Estimates, from a fitted model

# ML-estimated low-frequency dielectric constant; ML-estimated hardness [gigapascals]; ML-estimated band gap [eV]
AgBiTeMoO8, 25.6 3.91 2.60
BaCr2Cs2O8, 9.9 2.37 2.81
AsBiF₈, 10.1 1.64 5.17
Sr2Mn(FO)2, 11.7 4.03 3.88
Ho₃La₂Ga₃O₁₂, 15.1 9.2 4.69
Er₂Si₂Te₇, 12.9 2.04 0.93
NdYO₃, 21.9 7.4 5.39
Ba₂Zn₄Se₅S, 11.6 1.96 2.68
LaSbO4, 15.2 5.5 3.95
Sr₃Ta₂ZnO₉, 32.2 9.5 4.47
Ba₂Dy₀.₉₇Y₀.₀₃NbCe₀.₀₁₈O₆.₀₄ (I4/m), 40.0 7.2 3.80
Cd₃MoO₅Cl₂, 8.5 2.20 3.62
CdGeN2 (I-42d), 11.1 10.7 2.20
InAs3O9, 7.5 5.4 4.02
Sc₃SbSe₃, 19.2 3.49 0.63
Na₀.₆₁H₁.₃₉MoO₄, 6.1 2.52 4.26
Ag₂FeO₄, 17.1 3.98 0.77
Ba3Nd1.1Lu0.9O5H2, 20.3 4.46 3.49
FeLiO₇V₂ (C2), 13.8 5.8 1.75
Ca3MgNb2O9, 26.6 9.1 3.99
SmLaO₃, 28.1 6.3 5.15
CrMg2O6Ta, 15.7 13.9 3.12
CuAlSiSe₄(SeH), 8.4 3.06 2.61
Ca₅LuAl₃O₁₁, 12.4 7.5 6.21
Br₂O₄, 6.3 1.79 3.40
MnMgO₂ (Fm3̄m), 12.8 6.1 4.27
Ca₂EuTaO₆, 26.5 8.6 3.43
Tb4YbNbSe2O8, 20.0 7.8 1.72
PbSn₀.₂₉Ti₀.₇₁O₃, 378 3.94 3.63
KAgMoO₄, 7.7 1.77 3.40
Ho₂O₂S₀.₀₂Se₀.₉₈, 13.5 6.2 3.58
Rb₂SrNb₂O₇, 39.9 5.2 3.43